Machine-learning estimates, not calculations

1. θ-Al2O3 (C2/m), Cl atom occupying an O site paired with a Hf_Al substitution: surrogate HSE06 (remark: shallow levels aren't counted) transition level above valence band (+2/+1) 4.71 eV
2. monoclinic HfO2 (P21/c), Te_O-Ti_Hf pair: estimated HSE06 (remark: shallow levels aren't counted) thermodynamic +6/+4 level above the valence band 0.85 eV